AlC2As (I-42d), (001) surface by ML-DFT-r2SCAN → VBM depth below vacuum 5.12 eV
BCaKO3 (C2/m, No. 12), (31-1) surface plane by ML-DFT-r2SCAN → VBM depth below vacuum 4.16 eV
As2Co3O6 (P-1, No. 2), (011) surface plane by ML-DFT-r2SCAN → VBM depth below vacuum 5.17 eV
GeO3Zn2 (Pma2, No. 28), (110) surface plane by ML-DFT-r2SCAN → VBM depth below vacuum 5.93 eV